Estimated by a model fitted to DFT

surrogate HSE run on 4H-silicon carbide [P6_3mc], interstitial tantalum (Ta_i) diffusion, charge state +2 finished: migration barrier = 2.21 eV
estimated HSE run on bixbyite In2O3 [Ia-3], La on In's site next to Zn on In's site (remark: shallow levels aren't counted) finished: (0/1-) charge transition level above the VBM = 1.05 eV
ML-estimated HSE run on ferroelectric orthorhombic hafnium oxide, complex of an interstitial fluorine atom and silicon at the hafnium position finished: binding energy of the complex (energy released on pairing) for (Si_Hf–F_i)^{2+} from Si_Hf^{1+} + F_i^{1+} = 0.56 eV
ML-estimated HSE run on β-Si3N4 [P63/m], N on Si's site next to Sc on Si's site finished: binding energy of the complex (energy released on pairing) for (N_Si–Sc_Si)^{2+} from N_Si^{2+} + Sc_Si^{0} = 1.61 eV
surrogate HSE run on monoclinic zirconia [P2_1/c], interstitial tungsten (W_i) diffusion, charge state +3 finished: migration barrier = 2.7 eV
ML-estimated HSE run on monoclinic ordered Hf0.5Zr0.5O2 [Pc], complex of an interstitial iron atom and nitrogen at the oxygen position, chemically ordered alloy (remark: shallow levels aren't counted) finished: (4+/3+) charge transition level above the VBM = 1.18 eV
estimated HSE run on zinc-blende ZnSe [F-43m], complex of lanthanum at the zinc position and lanthanum at the zinc position finished: binding energy of the complex (energy released on pairing) for (La_Zn–La_Zn)^{1+} from La_Zn^{1+} + La_Zn^{1+} + e⁻ = -0.23 eV
estimated HSE run on wurtzite zinc oxide [P6_3mc], complex of a zinc vacancy and silver at the zinc position (remark: shallow levels aren't counted) finished: (1+/0) charge transition level above the VBM = 0.39 eV